Calculated results with some random noise added

C_N–v_Al in aluminum nitride was studied in approximate HSE06 (remark: C_N–v_Al can rearrange into a lower defect; v_Al can rearrange into a lower defect), where its pair binding energy for E_F at midgap (energy cost of separating the pair) equals -0.01 eV. Mg_Zn–v_Zn in IGZO in P2/m (ordered alloy) was studied in approximate HSE06 (remark: the host may rearrange around Mg_Zn–v_Zn(+1); a lower state of Mg_Zn–v_Zn(+1) may be missing; the host may rearrange around v_Zn(+1); a lower state of v_Zn(+1) may be missing), where its pair binding energy for Mg_Zn[0] + v_Zn[+1] -> (Mg_Zn–v_Zn)[+1] (energy cost of separating the pair) equals -0.1 eV. C_Al–Si_Al in alpha-aluminum oxide was studied in approximate HSE06, where its pair binding energy for C_Al[+1] + Si_Al[+1] -> (C_Al–Si_Al)[+2] (energy cost of separating the pair) equals 0.44 eV. Within approximate HSE06, Be_Si–Be_Si in 4H-silicon carbide (remark: Be_Si–Be_Si(0) may not be converged; Be_Si–Be_Si can rearrange into a lower defect) is found to have a pair binding energy for neutral pair from neutral constituents (energy cost of separating the pair) of 1 eV. Within approximate HSE06, Si_Hf–Ta_Hf in m-hafnia is found to have a pair binding energy for Si_Hf[0] + Ta_Hf[+1] -> (Si_Hf–Ta_Hf)[+1] (energy cost of separating the pair) of 0.71 eV. Si_Ga–H_i in gallium phosphide was studied in approximate HSE06, where its pair binding energy for E_F at midgap (energy cost of separating the pair) equals 0.67 eV. Y_Sn–Y_Sn in tetragonal tin monoxide was studied in approximate HSE06, where its pair binding energy for Y_Sn[+1] + Y_Sn[+1] -> (Y_Sn–Y_Sn)[+2] (energy cost of separating the pair) equals 0.23 eV. Within approximate HSE06, Al on Sn's site next to N on O's site in rutile SnO2 in P42/mnm is found to have a pair binding energy for Al_Sn[-1] + N_O[0] -> (Al_Sn–N_O)[-1] (energy cost of separating the pair) of 0.22 eV. Within approximate HSE06, Ge on Ga's site next to a vacancy of O in β-Ga2O3 in C2/m is found to have a pair binding energy for E_F at the CBM (energy cost of separating the pair) of 0.56 eV. Within approximate HSE06, Ca_Zr–Mg_Zr in monoclinic zirconium dioxide (remark: the host may rearrange around Ca_Zr–Mg_Zr(0); the host may rearrange around Ca_Zr(0)) is found to have a pair binding energy for neutral pair from neutral constituents (energy cost of separating the pair) of 1.08 eV. Al_Zn–Cl_S in zinc-blende ZnS in F-43m was studied in approximate HSE06 (remark: the host may rearrange around Al_Zn–Cl_S(0)), where its pair binding energy for neutral pair from neutral constituents (energy cost of separating the pair) equals 0.94 eV. Within approximate HSE06, Al_Hf–Ti_Hf in HZO in Pc (ordered alloy) (remark: Al_Hf–Ti_Hf can rearrange into a lower defect) is found to have a pair binding energy for Al_Hf[0] + Ti_Hf[0] -> (Al_Hf–Ti_Hf)[0] (energy cost of separating the pair) of 0.24 eV. B_Ge–Li_i in germanium was studied in approximate HSE06, where its pair binding energy for E_F at the CBM (energy cost of separating the pair) equals 0.29 eV. Ge_In–F_i in bixbyite indium(III) oxide in Ia-3 was studied in approximate HSE06 (remark: Ge_In–F_i can rearrange into a lower defect; F_i can rearrange into a lower defect), where its pair binding energy for Ge_In[+1] + F_i[-1] -> (Ge_In–F_i)[0] (energy cost of separating the pair) equals 0.88 eV. Hf_Al–Mg_Al in rhombohedral LAO in R-3c was studied in approximate HSE06, where its pair binding energy for Hf_Al[+1] + Mg_Al[-1] -> (Hf_Al–Mg_Al)[0] (energy cost of separating the pair) equals 0.17 eV. A vacancy of Zn next to interstitial H in ZnTe in F-43m was studied in approximate HSE06 (remark: v_Zn–H_i(-3) is lower with its parts further apart), where its pair binding energy for v_Zn[-2] + H_i[-1] -> (v_Zn–H_i)[-3] (energy cost of separating the pair) equals -0.51 eV.